Surrogate-model predictions

formula, symmetry, case, functional, result
rutile GeO2, -, C_O-W_Ge pair, ML-predicted HSE06, energy gain upon C_O(+2) + W_Ge(+2) → C_O–W_Ge(+4) -0.69 eV
cubic GaAs, -, complex of In at a Ga site and a Nb atom occupying a Ga site, estimated HSE06, pair binding energy (In_Ga(0) + Nb_Ga(+1) → In_Ga–Nb_Ga(+1)) 0.05 eV
ZnTe, F-43m, P on Zn's site next to interstitial Ni, estimated HSE06, fixed-charge binding energy for P_Zn(0) + Ni_i(0) → P_Zn–Ni_i(0) 0.5 eV
zircon-type HfSiO4, -, B_Hf substitution paired with a Zn atom occupying a Hf site, ML-HSE06, "energy lowering upon pairing, B_Hf(-1) + Zn_Hf(-1) → B_Hf–Zn_Hf(-2) 0.47 eV"
bixbyite In2O3, -, complex of a Ga_In substitution and interstitial Fe, estimated HSE06, neutral binding energy 0.29 eV
θ-Al2O3, C2/m, titanium in place of one aluminum atom next to interstitial nickel, surrogate HSE06, association energy for Ti_Al(0) + Ni_i(0) → Ti_Al–Ni_i(0) 0.52 eV
monoclinic ZrO2, P21/c, nearest-neighbor pair of tungsten on the zirconium site and substitutional aluminum on the zirconium sublattice, ML-HSE06, "energy lowering upon pairing, Al_Zr(0) + W_Zr(+2) → Al_Zr–W_Zr(+2) 0.36 eV"
zinc-blende InP, -, one Hf atom in place of a host In atom and Y on the In sublattice side by side, surrogate HSE06, fixed-charge binding energy for Hf_In(+1) + Y_In(0) → Hf_In–Y_In(+1) 0.02 eV
rhombohedral LaAlO3, -, Ti in place of one La atom paired with the Al vacancy, ML-HSE06, "binding energy, neutral complex from neutral partners 2.92 eV"
"Hf0.5Zr0.5O2 in hafnia's polar orthorhombic form, with Hf and Zr in alternate (001) planes", -, 1NN complex of the B-on-Hf substitution with F on the O sublattice, ML-predicted HSE06, binding energy for E_F pinned at mid-gap 0.83 eV
cubic CdTe, -, B-on-Cd substitution directly beside F on the Te sublattice, ML-predicted HSE06, energy gain upon B_Cd(+1) + F_Te(-1) + 2 e⁻ → B_Cd–F_Te(-2) 0.67 eV
alpha-beryllium oxide, -, defect pair of a Be self-interstitial and a vanadium interstitial, surrogate HSE06, binding energy for Beᵢ′′ + vanadiumᵢ′ ⇌ (Beᵢ-vanadiumᵢ)′′′ (positive if bound) 1.5 eV
tetragonal SrTiO3, I4/mcm, In on Sr's site next to La on Ti's site, surrogate HSE06, energy released by the reaction In_Sr(+1) + La_Ti(-1) → In_Sr–La_Ti(0) 0.21 eV
wurtzite ZnO, -, complex of Sn replacing a Zn atom and Ta replacing a Zn atom, estimated HSE06, binding energy (positive if they attract) (between neutral defects) 0.22 eV
wurtzite GaN, -, complex of a Re_Ga substitution and a Fe atom at an interstitial site, estimated HSE06, binding energy (positive if they attract) (Re_Ga(+2) + Fe_i(+2) → Re_Ga–Fe_i(+4)) -1.53 eV
diamond (carbon), -, complex of the fluorine interstitial and vanadium at a substitutional site, ML-predicted HSE06, binding energy (positive if they attract) (vanadium_C(-1) + F_i(-1) → vanadium_C–F_i(-2)) 0.13 eV
periclase (MgO), -, substitutional Be on the Mg sublattice paired with a N interstitial, ML-HSE06, binding energy for all-neutral constituents 1.08 eV
germanium, -, 1NN complex of Te on the Ge sublattice with N substituting for Ge, ML-predicted HSE06, binding energy (attraction positive) for N_Ge(-1) + Te_Ge(+2) → N_Ge–Te_Ge(+1) 1.77 eV
diamond cubic Si, Fd-3m, one Na atom in an interstitial position paired with substitutional S on the Si site at nearest-neighbour distance, ML-HSE06, neutral-state association energy 0.78 eV
monoclinic HfO2, P21/c, Fe_Hf-Ta_Hf pair, ML-HSE06, "complex binding energy, Fe_Hf(-1) + Ta_Hf(+1) → Fe_Hf–Ta_Hf(0) 0.29 eV"
β-Ga2O3, C2/m, Hf_Ga-Cl_i pair, surrogate HSE06, energy gain upon Hf_Ga(+1) + Cl_i(-1) → Hf_Ga–Cl_i(0) 0.93 eV
anatase TiO2, I41/amd, C on O's site next to Y on Ti's site, surrogate HSE06, binding energy (positive if they attract) (C_O(+6) + Y_Ti(-1) → C_O–Y_Ti(+5)) 0.7 eV
InGaZnO4, P2/m, "Si_Zn-V_Ga complex, an ordered alloy", surrogate HSE06, reaction energy gain for Si_Zn(+2) + v_Ga(-3) → Si_Zn–v_Ga(-1) 2.28 eV
wurtzite AlN, -, substitutional Te on the N sublattice beside Ga on the N site, estimated HSE06, neutral-state association energy 2.73 eV